C₁₇H₁₇BrO₅ (P1) by ML-r2SCAN+rVV10 -> energy offset between the first and second valence bands 0.109 eV
Ta₂CdB₄O₁₂ (Pmn2₁) by ML-r2SCAN and HSE06 -> piezoelectric stress coefficient e33 maximized over crystal orientation 0.94 C/m²
LiLa3Ge3 (Cmcm) by ML-r2SCAN -> density of states at the Fermi energy 0.359 per eV per atom
KTl₃C₂₄O₄F₂₀ (P1̄) by ML-r2SCAN+rVV10 -> bulk modulus (K) 16 GPa
BaSrAs₃ (Cmmm) by ML-r2SCAN+rVV10 -> ε″ (interband, 0.5 eV) 24.0
ZrCrGa3 (Cmme) by ML-r2SCAN -> total magnetic moment per atom 0.000 μB per atom
C₁₃H₁₇FO₂ (C2) by ML-r2SCAN+rVV10 -> hole DOS mass mdh 10.3 mₑ
RhWSn (F4̄3m) by ML-r2SCAN -> root-mean-square Fermi velocity 2.86 ×10⁵ m/s